CuPd(110)–Ta2C(0001) (anti-CdI2 type) interface
functional: ML-r2SCAN+rVV10
remark: this method failed a lab check
interfacial work of separation: 4.92 J m-2

NpTa3As4O16 (space group C222), (110)-oriented surface
functional: ML-r²SCAN
surface energy γ: 0.49 J m-2

SnOF2 (space group Pca21), O monovacancy (VO)
functional: ML-r2SCAN+rVV10 with HSE06 band edges
remark: further charges may be stable
acceptor ionization energy (0/1-): 3.74 eV

K2Na2CaSi2Te6 (space group C2/c), (001)-oriented surface
functional: ML-r2SCAN+rVV10
surface energy γ: 0.35 J m-2

AlSb(110) contacted by TiGa3
functional: ML-r2SCAN with HSE06 band edges
remark: this method failed a lab check
electron barrier height: 0.95 eV

cubic PbTe(100)/tetragonal BaTiO3(100) heterointerface
functional: ML-r2SCAN+rVV10 with HSE06 band edges
valence band step from BaTiO3 to PbTe: 2.78 eV

amorphous Al63Ta22Zr15 oxide
functional: ML-r2SCAN with HSE06's shift
remark: a learned potential made the glass; this method failed a lab check
estimated optical gap E_opt from Tauc extrapolation: 5.04 eV

Ho2Pt (space group Pnma)
functional: ML-r²SCAN
incompressibility: 80 GPa